ML-DFT-r2SCAN predicts that tetragonal Ti2NbZn in P4/mmm, no. 123 has a shear modulus of elasticity of 40 GPa.
ML-DFT-r2SCAN gives triclinic CuScSe2 in P-1, no. 2 an ion-clamped dielectric constant (r²SCAN) of 10.
ML-HSE06 + SOC gives the In0.375Al0.125Ga0.5As0.9375Sb0.0625–In0.1875Ga0.8125As0.625P0.375 heterointerface, pseudomorphic on ZnTe(001) (remark: this method failed a lab check) a ΔEv (In0.375Al0.125Ga0.5As0.9375Sb0.0625 relative to In0.1875Ga0.8125As0.625P0.375) of 0.0 eV.
ML-DFT-r2SCAN predicts that trigonal BeMg5As4 in P-3m1, no. 164 has a bulk elastic modulus of 62 GPa.
ML-HSE06 + SOC gives InP/In0.75Al0.25As0.25P0.75 on In0.5Al0.5As(001) (remark: this method failed a lab check) a ΔEv (InP relative to In0.75Al0.25As0.25P0.75) of 0.0 eV.
ML-r2SCAN+rVV10 gives Au(001) deposited on lithium niobate-type LiNbO3(11−20) (remark: this method failed a lab check) a work of separation of 0.6 J m⁻².
an ML model of a learned potential gives amorphous (SiO2)0.883(La2O3)0.117 a density (d) of 3.1 g/cm^3.
ML-DFT-r2SCAN predicts that the HfO2/SbMo interface (remark: a learned potential made the glass; this method failed a lab check) has a metal gate effective work function of 4.5 eV.
ML-RPBE gives tetragonal AgAl3Sb2Te2(001) in P-4m2, no. 115 a ΔE_OH* (RPBE) of 1.0 eV.
ML-r2SCAN+rVV10 with HSE06 band edges gives Cu3Au(111) deposited on rock salt-type MgO(110) a ΦBn of 3.3 eV.
ML-r2SCAN+rVV10 with HSE06 band edges predicts that ML PtTe2 contacted by VS2 (remark: this method failed a lab check) has a ΦBn of 0.9 eV.
ML-DFT-r2SCAN predicts that monoclinic Na2Hf3N5(131) in C2/m, no. 12 has an electron work function of 3.9 eV.